Machine-learning estimates, not calculations

[ML-r2SCAN+rVV10] AgScO2(0001) covered by ZnGa2Se4(100): work of interfacial separation = 0.59 J/m2
[ML-r2SCAN+rVV10] Ca(110) covered by Pt(100): work of interfacial separation = 3.96 J/m2
[ML-r2SCAN+rVV10] HfSi2(010) covered by Zr5Te4(110): work of interfacial separation = 1.94 J/m2
[ML-r2SCAN+rVV10] Ta3B2(100) covered by TiRe(110): work of interfacial separation = 5.38 J/m2
[ML-r2SCAN+rVV10] ZrGe(001) covered by InBi(001): work of interfacial separation = 1.02 J/m2
[ML-r2SCAN+rVV10] Bi2O2Se(112) covered by Pt(110) (remark: this method failed a lab check: work of separation): work of interfacial separation = 1.86 J/m2
[ML-r2SCAN+rVV10] AgTcO4(101) covered by ZrNi3(10-10) (remark: this method failed a lab check: work of separation): work of interfacial separation = 2.68 J/m2
[ML-r2SCAN+rVV10] trigonal GeO2(10-10) covered by YPt3(111) (remark: this method failed a lab check: work of separation): work of interfacial separation = 2.94 J/m2
[ML-r2SCAN+rVV10] P63/mmc RhTe(10-10) on Fm-3m NaCl(100) (remark: this method failed a lab check: work of separation): work of interfacial separation = 0.21 J/m2
[ML-r2SCAN+rVV10] LiF(100) covered by HfTe3(001) (remark: this method failed a lab check: work of separation): work of interfacial separation = 0.23 J/m2
[ML-r2SCAN+rVV10] Immm LiC(101) on F-43m BeTe(110): work of interfacial separation = 0.37 J/m2
[ML-r2SCAN+rVV10] I-42m V3S(110) on I4/mcm CoSn2(110): work of interfacial separation = 2.19 J/m2
[ML-r2SCAN+rVV10] ZrSe3(101) covered by GaAs(100): work of interfacial separation = 0.85 J/m2
[ML-r2SCAN+rVV10] P-6m2 TaN(11-20) on Cmcm ZrSi(001): work of interfacial separation = 4.26 J/m2
[ML-r2SCAN+rVV10] Pm-3n Mo3Si(100) on P4/nmm TaMoN(001): work of interfacial separation = 2.29 J/m2
[ML-r2SCAN+rVV10] P63/mmc Ti2GaN(0001) on P43212 ZnP2(001) (remark: this method failed a lab check: work of separation): work of interfacial separation = 2.78 J/m2
[ML-r2SCAN+rVV10] SrPd5(10-10) covered by W2C(010): work of interfacial separation = 4.23 J/m2
[ML-r2SCAN+rVV10] Pmmn Cu3Al(100) on Pnma GeSe(100) (remark: this method failed a lab check: work of separation): work of interfacial separation = 0.96 J/m2
[ML-r2SCAN+rVV10] Fm-3m GeTe(110) on P21/m ZrS3(001): work of interfacial separation = 0.3 J/m2
[ML-r2SCAN+rVV10] La2O2S(01-11) covered by tetragonal YSi2(101) (remark: this method failed a lab check: work of separation): work of interfacial separation = 1.27 J/m2
[ML-r2SCAN+rVV10] CuScS2(11-20) covered by InSb(110): work of interfacial separation = 0.58 J/m2
[ML-r2SCAN+rVV10] cubic La(100) covered by TaB2(0001): work of interfacial separation = 3.82 J/m2
[ML-r2SCAN+rVV10] Ti3AlN(110) covered by Bi(0001): work of interfacial separation = 2.58 J/m2
[ML-r2SCAN+rVV10] TaSi2(10-11) covered by ErMg(100): work of interfacial separation = 3.32 J/m2